Q: What does ML-HSE06 hybrid DFT give for Hg4IClO2 (space group C2/c)?
A: The estimated E_gap is 1.94 eV.

Q: What does ML-r2SCAN meta-GGA give for SrMg(SO₄)₂ (space group R3̄)?
A: The bulk modulus K is 64 GPa.

Q: What does ML-r2SCAN+rVV10 give for the Nb(110)/1L SnO contact?
A: The unrelaxed work of separation W_sep is 1.57 J/m².

Q: What does ML-DFT (PBEsol) give for Ce3Bi2AuSe2 (space group P-3m1)?
A: The bulk modulus K is 62 GPa.

Q: What does ML-r2SCAN meta-GGA give for Tb(SeO3)Br (space group Pnma)?
A: The rigidity modulus is 19.6 GPa.

Task: estimate the ML-r2SCAN meta-GGA result for amorphous Hf55Al40La5 oxide (remark: a learned potential made the glass).
Answer: static dielectric constant ε_0 15.6

Q: What does ML-HSE06 hybrid DFT give for Pb₅Ga₃F₁₉ (space group I4cm)?
A: The electronic part of the relative permittivity (ε_el) is 2.72.

Task: estimate the ML-r2SCAN meta-GGA result for CdZnOS (space group P63mc) (at 300 K).
Answer: lattice thermal conductivity κ_l in the absence of isotopic disorder 9.8 W/m-K

Q: What does ML-r2SCAN meta-GGA give for K2ZrPaGaF14 (space group P1)?
A: The bulk modulus K is 24.0 GPa.

Task: estimate the ML-r2SCAN with HSE06 band edges result for the c-BN(001)–PtZn interface (remark: this method failed a lab check).
Answer: electron Schottky barrier 3.39 eV

Task: estimate the ML-r2SCAN meta-GGA result for LaAuZnIn (space group F4̄3m) (remark: without LO-TO splitting).
Answer: top zone-centre optical mode 134 cm^-1

Task: estimate the ML-r2SCAN meta-GGA result for amorphous Si₀.₈₅Al₀.₁₅O₀.₆₀₉N₀.₈₇₇ (remark: a learned potential made the glass).
Answer: static dielectric constant ε_0 7.26

Task: estimate the ML-r2SCAN and r2SCAN+rVV10 result for MgF₂ (space group R3̄m).
Answer: electronic part of the relative permittivity (ε_el) 1.91

Task: estimate the ML-r2SCAN+rVV10 result for a (111̄)-oriented Na₂Sc₂B₂TeO₁₀ surface (space group P2₁/c).
Answer: VBM depth below vacuum 5.92 eV

Q: What does ML-r2SCAN with HSE06's shift give for amorphous Hf70Al17Bi13 oxide (remark: a learned potential made the glass; this method failed a lab check)?
A: The estimated E_g (Tauc) is 4.48 eV.

Task: estimate the ML-r2SCAN+rVV10 result for two-layer ZrTeS (remark: this method failed a lab check).
Answer: separation energy per unit area 0.283 J/m²